At the ML-r²SCAN+rVV10 level, Si₀.₆₆Al₀.₂₅Zr₀.₀₉OxNy glass (N/(N+O) = 0.66) (remark: a learned potential made the glass) shows a Young's modulus of 191 GPa. According to ML-r2SCAN, Ru and Ca on each other's sites in CaRuS3 [Pnma] (charge: 0) has a ΔE for site exchange of a nearby atom pair of 2.90 eV. According to ML-GW (G0W0 from r²SCAN), GdC₆N₉ [Cmcm] has an estimated E_gap of 6.38 eV. At the ML-r2SCAN level, Sc2Ir5GeCo2 [P4/mbm] shows an ωp of 2.87 eV. At the ML-HSE06 level, GeO₂-Y₂O₃-Al₂O₃ glass (24.5 mol% Y₂O₃ and 7.9 mol% Al₂O₃, balance GeO₂) (remark: a learned potential made the glass) shows an estimated Eg (with band tails) of 4.90 eV. At the ML-HSE06 level, MgO-SiO₂-SrO glass (13 mol% SrO and 12 mol% SiO₂, balance MgO) (remark: a learned potential made the glass) shows an estimated Eg (with band tails) of 4.59 eV. At the ML-r²SCAN with HSE06 band edges level, the Ni₃Sn₄/6H-SiC(0001) interface (remark: this method failed a lab check) shows an n-type SBH of 1.18 eV. According to ML-r²SCAN with HSE06's shift, Si₀.₇₉B₀.₁₁Ba₀.₁OxNy glass (N/(N+O) = 0.63) (remark: a learned potential made the glass; this method failed a lab check) has an estimated Tauc band gap of 4.67 eV. At the ML-r²SCAN+rVV10 with HSE06 band edges level, Fm-3m PbS(100) on F-43m NbFeSb(100) shows a band offset VBM(PbS) − VBM(NbFeSb) of 0.12 eV. At the ML-r2SCAN level, the (211) surface of Ti2NbGe2 [P4/mbm] shows a surface energy σ of 1.93 J m-2. According to ML-HSE06, the Se(Hg) defect in HgCa₃Se₄ [P4̄3m] (remark: further charges may be stable) has a charge-state transition level (1+/0) referenced to the VBM of 0.72 eV. At the ML-r²SCAN+rVV10 with HSE06 band edges level, P-3m1 La2O3(01-11) on F-43m LiZnN(110) shows a band offset VBM(La₂O₃) − VBM(LiZnN) of -2.13 eV. According to ML-HSE06, Cd3ZnSe4 [I-42m] has an estimated E_gap of 1.68 eV. At the ML-r²SCAN+rVV10 level, Bi₆PtPd₂ [P3̄1m] shows an estimated E_gap of 0.00 eV. According to ML-r2SCAN, Gd2Cd3W2O12 [I-43m] has an estimated E_gap of 2.90 eV. According to ML-r2SCAN, the V(As)[0] defect in TiZr₁₀As₅CN₂ [R3m] (As-rich) has an E_form of 3.53 eV.